Estimates, from a fitted model

Columns: ML-estimated Young's modulus [GPa]; ML-estimated shear modulus [GPa]; ML-estimated bulk modulus B [GPa]
VFe₂IO₈ (P4₂/mnm): 94 36.0 84
AgPdBr₃O₉ (P-1): 31.6 12.1 25.3
Pd₃Si: 168 59 181
Pd₁.₀₂Mn₀.₉₈Si: 142 53 121
Ta₀.₃₃Cd₀.₃₀₁₅In₀.₀₃₃₅Fe₀.₃₃₅: 182 68 151
ZrBe5: 258 113 126
Ta0.16V0.84C (Fm-3m): 472 209 294
ZrTiInO (P-3m1): 156 61 134
Al0.0675Fe0.37Ta0.54Sn0.0225: 260 99 218
O₂AlSi: 216 87 137
Ag₀.₀₁Rh₀.₉₉: 360 147 266
NNb2Ni: 276 102 241
Hf₀.₈₃Sn₂.₁₇Pt₂: 122 43.0 149
Yb₃NbO₇: 197 75 154
CsYO2: 123 46.6 85
CrTaTi: 168 62 178
Fe₂.₀₈Ge₁.₉₂N₀.₈₆: 184 71 141
Fe₃.₇₆Ge₀.₂₄N₀.₉₅: 165 59 161
LiSb: 37.3 14.7 28.8
NdCo2B2P: 231 90 171
Ba₃Ru₂PtO₉: 118 43.8 115
DyAl₄As₃P₂: 95 38.0 73
NiIr₄ (Pm-3m): 434 168 312
Ho₂Zr₂O₇: 234 92 169
Mn₂OSc: 181 73 117
Mo₂CSe: 221 86 190
Ti₀.₃W₀.₇C: 521 223 367
Mg3NdSbAs2: 81 33.4 51
TiNbRh: 204 73 196
Sn₇Ir₆: 169 62 157
Ta₀.₃₃Sb₀.₀₄₅Ge₀.₄₀₅Al₀.₂₂: 221 88 152
Y₀.₇₅K₀.₂₅: 26.1 10.5 21.1